Values estimated by a neural network for possibly hypothetical materials.

According to ML-r²SCAN+rVV10 with HSE06 band edges, a film of Sb(0001) on GaPO4(01−12) has an electron injection barrier of 2.2 eV.

According to ML-r²SCAN+rVV10 with HSE06 band edges, a film of Os(0001) on LiF(110) has an electron injection barrier of 6.3 eV.

At the ML-r²SCAN+rVV10 with HSE06 band edges level, a film of Rh(001) on MgF2(101) shows an electron injection barrier of 3.7 eV.

At the ML-r²SCAN+rVV10 with HSE06 band edges level, Rh(111) on SnO2(101) (rutile structure) shows an electron injection barrier of 0.3 eV.

According to ML-r²SCAN+rVV10 with HSE06 band edges, a film of Ta(110) on LiYF4(112) has an electron injection barrier of 3.6 eV.

At the ML-r²SCAN+rVV10 with HSE06 band edges level, K(110) on CaTiO3(001) (orthorhombic perovskite structure) shows an electron injection barrier of -0.1 eV.

At the ML-r²SCAN+rVV10 with HSE06 band edges level, a film of Nb(110) on LaGaO3(100) shows an electron injection barrier of 1.4 eV.

At the ML-r²SCAN+rVV10 with HSE06 band edges level, a film of Na(110) on BaF2(110) shows an electron injection barrier of 1.8 eV.

At the ML-r²SCAN+rVV10 with HSE06 band edges level, a film of Ce(111) on LaScO3(010) shows an electron injection barrier of 1.8 eV.

According to ML-r²SCAN+rVV10 with HSE06 band edges, a film of Zn(0001) on PbO(001) has an electron injection barrier of 0.9 eV.

At the ML-r²SCAN+rVV10 with HSE06 band edges level, a film of Pd(111) on Nb2O5(110) shows an electron injection barrier of 1.7 eV.

According to ML-r²SCAN+rVV10 with HSE06 band edges, CoAl(110) on C(110) (diamond structure) has an electron injection barrier of 4.1 eV.